Estimates, from a fitted model

For each compound: ML-estimated energy of formation [eV/atom]; ML-estimated volume per atom [Å³/atom]
I1 Sm1 Te1: -1.6 38.1
Sb2N0.9O0.1: 0.14 22.7
Cd2 O4 Zr1: -2.4 12.75
Pr0.96La0.04CoO2.985: -2.6 10.93
Re1 Yb1: -0.06 20.7
Si2Pd: -0.33 15.36
Br6 Rb3 Sb1: -1.4 38.4
Hg1 I4 Sn1: -0.41 41.1
Br4 C2 O1: -0.26 24.8
Ba5 Mo1 O8 (#14): -2.9 17.92
Ge1 Rh1 Ta1: -0.61 15.29
Al1 Mn2 (#194): -0.20 12.47
Co1 Ir2: 0.02 13.24
Cu1 Na1 Rb1 S2: -0.9 23.2
Mo1 N1 O4 Rb3 Sr1: -1.9 20.3
LiBi2Se3Br: -0.66 26.6
InSn3I15: -0.44 44.4
Cs0.92Na0.08O1.87: -1.0 23.8
Si1 Tc2: -0.39 13.44
Li3 Rb1 S2: -1.5 19.88
Mn1 S5 Tm2: -1.8 21.9
OsRu4Br2O4: -0.71 15.54
C1 I3: 0.33 36.1
Nb1 Sn3: -0.18 22.8